# Machine-learning estimates for possibly hypothetical materials (not first-principles results)

CdSn<sub>2</sub>O<sub>5</sub> (11-3) surface [C2/c] / ML-r2SCAN+rVV10 / surface energy γ 1.43 J/m²
CrNi<sub>4</sub>Al<sub>3</sub> (114) surface [I4/mmm] / ML-r²SCAN / surface energy γ 1.88 J/m²